Within ML-r2SCAN+rVV10, SrP6IBr13 [R3m] is found to have a CBM effective mass of 1.08 mₑ.
Within ML-PBEsol with spin–orbit coupling, Ti4N [Cmmm] is found to have a ρ(300 K) of 49 μΩ·cm.
Within ML-DFT (r2SCAN), a Ni₃B/ZnO(101̄0) Schottky contact is found to have an areal energy density of the interface of 1.75 J/m².
NaNbTe₆ [Cc, monoclinic] was studied in ML-DFT (r2SCAN), where its static ε_r equals 29.5.
TiAl₁₂ [P6₃/m, hexagonal] was studied in ML-DFT (r2SCAN), where its unscreened plasma frequency equals 5.11 eV.
Within ML-DFT (r2SCAN), yttrium lithium fluoride [P2₁/c, monoclinic] is found to have a static ε_r of 9.1.
the hexagonal Zn(0001)/cubic CaO(100) contact was studied in ML-r2SCAN+rVV10 with HSE06 band edges (remark: this method failed a lab check), where its n-type SBH equals 2.39 eV.
The (113) surface of NbMoInB2 [Pmmn] was studied in ML-r2SCAN+rVV10, where its work function equals 4.39 eV.
monolayer PtTe2 on Au(100) was studied in ML-r2SCAN+rVV10, where its unrelaxed interfacial cleavage energy equals 1.06 J/m².
CoAl(110) on LaOCl(001) was studied in ML-r2SCAN+rVV10 with HSE06 band edges, where its n-type SBH equals 1.97 eV.
Within ML-hybrid DFT (HSE06), a H self-interstitial (Hᵢ) in C₁₄H₁₈N₂S₆ [P1̄, triclinic] (remark: further charges may be stable) is found to have a (1+/0) level relative to the valence band maximum of 1.08 eV.
Within ML-HSE06 with spin–orbit coupling, an Al₀.₆₂₅Ga₀.₃₇₅As₀.₉₃₇₅Sb₀.₀₆₂₅/ZnTe₀.₂₅Se₀.₇₅ heterostructure, coherently strained to (110)-oriented Ge (remark: this method failed a lab check) is found to have a conduction band offset ΔE_c (positive if lower in the first layer) of -0.18 eV.
Within ML-DFT (r2SCAN), Zr2Pt6Hf [P-3m1] is found to have a shear modulus of 65 GPa.
V₄ZnCoSn₂Au₂ [C222, orthorhombic] was studied in ML-DFT (r2SCAN), where its unscreened plasma frequency equals 1.99 eV.
Within ML-r2SCAN+rVV10, BTeCl [P2₁/c, monoclinic] is found to have a CBM effective mass of 0.96 mₑ.
Ni₂GeB (110) [Pmc2₁, orthorhombic] was studied in ML-DFT (r2SCAN), where its work function equals 4.81 eV.